Surrogate-model predictions

formula, space group, case, method, remark, result
zinc-blende GaAs, F-43m, Zr occupying one Ga site and Ge substituting for Ga on neighbouring sites, ML-estimated HSE06, -, reaction energy gain for Ge_Ga(+1) + Zr_Ga(+1) → Ge_Ga–Zr_Ga(+2) -0.27 eV
HfO2, Pca21, "W on Hf's site next to interstitial vanadium (V, which isn't a vacancy)", ML-estimated DFT-HSE06, shallow levels aren't counted, trap level Et − Ev (4-/3-) 5.41 eV
diamond, -, Pd at a site normally held by C immediately neighbouring one O atom in place of a host C atom, surrogate HSE06, shallow levels aren't counted, thermodynamic -1/-2 level above the valence band 4.27 eV
SiC, F-43m, "vacancy-assisted Ni on Si sites (with V_Si) in the 0 charge state, 3C", ML-predicted HSE06, -, energy barrier for diffusion (excluding formation) 5.03 eV
tungstenite (WS2), P63/mmc, Hf atom occupying a W site next to substitutional K on the W sublattice, ML-estimated HSE06, shallow levels aren't counted, transition level below conduction band (-1/-2) 0.63 eV
GeO2, -, "mobile interstitial As carrying total charge +5, α-quartz", ML-predicted HSE06, -, migration barrier 1.38 eV
β-Si3N4, -, nearest-neighbour configuration of Se substituting for N and a single N vacancy, ML-predicted HSE06, -, binding energy of the pair in charge state +1 0.73 eV
HfSiO4, I41/amd, Nb on Hf's site next to interstitial K, ML-estimated HSE06, -, pair binding energy (Nb_Hf(-1) + K_i(-1) → Nb_Hf–K_i(-2)) 0.88 eV
germanium, -, S substituting for Ge immediately neighbouring an extra O atom between lattice sites, ML-HSE06, -, binding energy for E_F pinned at the valence band's top 0.46 eV
2H-MoS2, P63/mmc, As on S's site next to Ti on Mo's site, estimated HSE06, shallow levels aren't counted, E_C − ε(+1/0) 1.38 eV
cuprite Cu2O, -, Ti_i in the +4 charge state, estimated r2SCAN, -, migration barrier 0.87 eV
cubic BN, -, single Br atom replacing N immediately neighbouring an interstitial H atom, estimated HSE06, -, E_B (neutral) 2.57 eV
alpha-quartz SiO2, -, nearest-neighbour configuration of Mg on the Si sublattice and one Li atom in place of a host Si atom, ML-HSE06, shallow levels aren't counted, +1/0 charge-state transition energy above the VBM 1.52 eV
CdTe, -, "interstitial Ru in the +2 charge state, zinc-blende", estimated r2SCAN, -, migration enthalpy 0.84 eV
monoclinic ZrO2, P21/c, substitutional As on the O sublattice next to Ga substituting for Zr, ML-predicted HSE06, -, binding energy of the complex formed via As_O(+1) + Ga_Zr(-1) → As_O–Ga_Zr(0) 1.6 eV
Y2O3, Ia-3, "vacancy-mediated S diffusion, bixbyite, on O's site, paired with a vacancy of O, charge +2", ML-r2SCAN, -, diffusion barrier 1.63 eV
"SiGe, ordered as zinc blende (the real alloy is random)", -, vacancy of Si next to interstitial Be, ML-predicted HSE06, -, binding energy of the complex formed via v_Si(-2) + Be_i(0) → v_Si–Be_i(-2) 2.03 eV
MgO, Fm-3m, Ca on Mg's site next to Se on O's site, ML-estimated HSE06, shallow levels aren't counted, location of ε(+4/+3) above the valence band edge 0.06 eV
wurtzite GaN, P63mc, Sn_Ga-F_i pair, ML-HSE06, shallow levels aren't counted, ε(+2/0) measured down from the conduction band edge 3.08 eV
zinc-blende InP, -, Ga_P-Ga_P complex, ML-estimated HSE06, -, binding energy of the 0 complex 0.85 eV
α-Al2O3, -, P on the O sublattice directly beside an interstitial Na atom, ML-HSE06, -, neutral binding energy 5.09 eV
HfZrO4, Pc, "Cu_Zr-Sb_Zr pair, an ordered alloy", ML-predicted HSE06, shallow levels aren't counted, 0/-1 charge-state transition energy above the VBM 1.65 eV
rutile SnO2, P42/mnm, substitutional nitrogen on the oxygen sublattice beside magnesium replacing a tin atom, surrogate HSE06, -, reaction energy gain for Mg_Sn(0) + N_O(+4) → Mg_Sn–N_O(+4) 3.84 eV
β-Ga2O3, -, P_O-F_i pair, ML-estimated HSE06, -, "energy lowering upon pairing, P_O(+1) + F_i(-1) → P_O–F_i(0) 1.41 eV"
sinoite (Si2N2O), -, Se_N substitution paired with selenium in place of one nitrogen atom, surrogate HSE06, -, binding energy of the pair in charge state +2 -0.58 eV
hexagonal La2O3, P-3m1, vacancy of O next to interstitial Co, ML-estimated HSE06, shallow levels aren't counted, ε(0/-1) referenced to the valence band edge 4.64 eV
fluorite CaF2, -, Ge interstitial in the +2 charge state, ML-r2SCAN, -, diffusion barrier 1.79 eV
BAs, F-43m, "Ru migration by the interstitial mechanism, zinc-blende, charge +2", ML-estimated HSE06, -, migration barrier 2.58 eV
c-Si, -, complex of arsenic on the silicon site and a cobalt interstitial, estimated HSE06, -, pair binding energy at total charge +2 -0.51 eV
InGaZnO4, P2/m, "Al on In's site next to Lu on Ga's site, an ordered alloy", ML-estimated HSE06, shallow levels aren't counted, ε(+1/0) measured down from the conduction band edge 2.74 eV
zincite (ZnO), -, Ga on Zn's site next to interstitial F, estimated HSE06, -, charge-conserving binding energy for Ga_Zn(+1) + F_i(-1) → Ga_Zn–F_i(0) 0.64 eV